Estimates, from a fitted model

For each compound: ML-estimated index of refraction; ML-estimated Debye temperature Θ_D [K]; ML-estimated highest optical phonon frequency [cm^-1]
K$_{2}$Zn$_{14}$Na$_{2}$Sb$_{2}$O$_{21}$ | 1.9 394 700
Na$_{2}$Mn$_{2}$Se$_{3}$O$_{12}$ | 1.7 353 930
Fe$_{2}$S$_{3}$ | 3.5 376 410
PrYO$_{3}$ | 2.1 442 600
CeCaO$_{3}$ | 2.1 452 590
Li$_{3}$MgC$_{2}$BrO$_{6}$ | 1.6 423 1600
Cs3KFeCl6 | 1.6 165 260
BaAs$_{2}$O$_{4}$ | 1.8 244 810